Please note that all values here are machine-learned estimates of the indicated method's results, not actual calculations or measurements. Some random noise has been added.

This section concerns a vacancy of O next to interstitial O in monoclinic ZrO2 (P21/c), whose binding energy of the complex (neutral pair from neutral constituents, energy cost of separating the pair) in ML-estimated HSE06 is about 7.5 eV.
For one zirconium atom adsorbed on the sheet adjacent to gallium on the W sublattice in WSe2 monolayer (remark: all defects neutral), the binding energy at the ML-estimated HSE06 level of theory is about 2.6 eV.
Method: ML-estimated HSE06; property: complex binding energy (neutral pair from neutral constituents, energy released on pairing); structure: the Taᵢ–Si_O center in cubic Y₂O₃ (#206); value: 4.0 eV.
The value we adopt for the ML-estimated HSE06 pair binding energy (neutral pair from neutral constituents, isolated defects minus complex) of P on O's site next to Sb on O's site in cubic Y2O3 (Ia-3) is 1.5 eV.
Evaluating the binding energy Eb (energy released on pairing) for neutral defects for the (As(O) + Cl(i)) complex in rutile GeO2 with ML-estimated HSE06 gives about 1.6 eV.
For a complex of a Co dopant on a Si site and a Ru dopant on a Si site in zircon-type HfSiO<sub>4</sub>, the pair binding energy for neutral pair from neutral constituents (positive if bound) at the ML-estimated HSE06 level of theory is 1.1 eV.
For As on N's site next to Ni on Ga's site in wurtzite GaN (P63mc), the binding energy (positive if they attract) (between neutral defects) at the ML-estimated HSE06 level of theory is 1.8 eV.
ML-estimated HSE06 predicts the Eb (neutral pair from neutral constituents, > 0 is attractive) for the W-Na pair (W_Al–Na_i) in θ-Al2O3 (C2/m, no. 12) to be about 0.45 eV.
We report the ML-estimated HSE06 binding energy for neutral pair from neutral constituents (positive if bound) for a Cu interstitial defect complexed with O-site H in monoclinic ZrO2 as 2.54 eV.
